Estimates for ideal, clean interfaces

Crystal & Theory & Remark & Work of separation [J/m²] \\
\hline
Al3Sc(111) on Ta-ended TaB2(0001) (aluminium diboride structure) & estimated r2SCAN+rVV10 & this method has passed no lab check, and failed one on pairs that react & 3.98 \\